Estimated by a model fitted to DFT

| formula | functional | remark | work of separation [J/m²] |
|---|---|---|---|
| orthorhombic platinum silicide (011) on tetragonal molybdenum disilicide (101) | ML-estimated r2SCAN+rVV10 | - | 2.66 |
| CuPd(110)/calcium tungstate (001) interface | ML-estimated r2SCAN+rVV10 | this method failed a lab check: a work of adhesion's change between two substrates | 0.65 |
| F-43m ZnS(100) on Pnma BaCO3(101) | ML-estimated r2SCAN+rVV10 | - | 0.76 |
| tetragonal TaMoN(001) on cubic barium oxide (100) | ML-estimated r2SCAN+rVV10 | this method failed a lab check: work of separation | 0.96 |
| Pm-3m FeNi3(100) on P6222 NbGe2(10-10) | ML-estimated r2SCAN+rVV10 | - | 3.91 |
| monoclinic niobium diarsenide (20-1) on B1 holmium nitride (100) | ML-estimated r2SCAN+rVV10 | this method failed a lab check: work of separation | 1.13 |
| tetragonal cobalt distannide (100) on cubic Co2MnSi(110) | ML-estimated r2SCAN+rVV10 | - | 2.23 |
| cubic zinc selenide (110) on monoclinic Ba3As14(010) | ML-estimated r2SCAN+rVV10 | - | 0.51 |
| Fm-3m Cu(111) on Pm-3m TmTl(111) | ML-estimated r2SCAN+rVV10 | - | 2.32 |
| nickel monoaluminide (110)/TaN-terminated ditantalum nitride (−12−11) interface | ML-estimated r2SCAN+rVV10 | this method has passed no lab check, and failed one on pairs that react | 3.43 |
| Fm-3m PtIn2(111) on P-3m1 BaMg2P2(0001) | ML-estimated r2SCAN+rVV10 | this method failed a lab check: work of separation | 1.64 |
| orthorhombic dinickel silicide (100) on cubic magnesium sulfide (100) | ML-estimated r2SCAN+rVV10 | this method failed a lab check: work of separation | 1.48 |
| P6/mmm NbB2(10-11) on P21 Te2O5(10-1) | ML-estimated r2SCAN+rVV10 | this method failed a lab check: work of separation | 2.98 |
| Pm-3m ZrRu(100) on P-3m1 MgO2H2(0001) | ML-estimated r2SCAN+rVV10 | this method failed a lab check: work of separation | 0.91 |
| zircon-type terbium arsenate (110) on orthorhombic SrCaGe(100) | ML-estimated r2SCAN+rVV10 | - | 0.95 |
| cubic Laves phase YRh2(110) on cubic rubidium hexachloroplumbate (110) | ML-estimated r2SCAN+rVV10 | this method failed a lab check: work of separation | 2.5 |
| α-Co2Si(001) on cubic chromium nitride (100) | ML-estimated r2SCAN+rVV10 | this method failed a lab check: work of separation | 2.06 |
| cubic praseodymium dihydride (111) on orthorhombic BaAu2P4(001) | ML-estimated r2SCAN+rVV10 | this method failed a lab check: work of separation | 1.63 |
| P63/mmc Os(0001) on I41/amd MoB(001) | ML-estimated r2SCAN+rVV10 | - | 5.43 |
| trigonal dititanium oxide (10-10) on orthorhombic germanium selenide (100) | ML-estimated r2SCAN+rVV10 | this method failed a lab check: work of separation | 2.98 |
| tetragonal trinickel phosphide (100) on monoclinic scandium disilicate (010) | ML-estimated r2SCAN+rVV10 | this method failed a lab check: work of separation | 1.17 |
| P21/m TaSe3(001) on Pcca BiGaO3(010) | ML-estimated r2SCAN+rVV10 | this method failed a lab check: work of separation | 0.32 |
| orthorhombic palladium monogermanide (111) on trigonal magnesium bromide (0001) | ML-estimated r2SCAN+rVV10 | this method failed a lab check: work of separation | 0.42 |
| palladium(111)/calcium molybdate (001) interface | ML-estimated r2SCAN+rVV10 | this method failed a lab check: a work of adhesion's change between two substrates | 0.76 |
| P63/mcm Ti5Si3(10-10) on Immm Na2PtO2(001) | ML-estimated r2SCAN+rVV10 | this method failed a lab check: work of separation | 2.27 |
| hexagonal rhenium(10-10) on tetragonal CuAu(101) | ML-estimated r2SCAN+rVV10 | - | 3.82 |
| orthorhombic Ti6Ge5(011) on tetragonal niobium arsenide (101) | ML-estimated r2SCAN+rVV10 | - | 2.86 |
| hexagonal close-packed osmium(0001) on Cu3Au-type VIr3(100) | ML-estimated r2SCAN+rVV10 | - | 6.3 |
| triclinic Te3SeO8(001) on t-HfO2(101) | ML-estimated r2SCAN+rVV10 | - | 0.71 |
| hexagonal yttrium diboride (11-20) on tetragonal Ba2Nb5O9(001) | ML-estimated r2SCAN+rVV10 | - | 1.84 |
| rutile-type iridium oxide (110) on B1 thorium monoselenide (100) | ML-estimated r2SCAN+rVV10 | - | 4.46 |
| R-3m Ba2NF(0001) on Fm-3m Rb2O(111) | ML-estimated r2SCAN+rVV10 | - | 0.25 |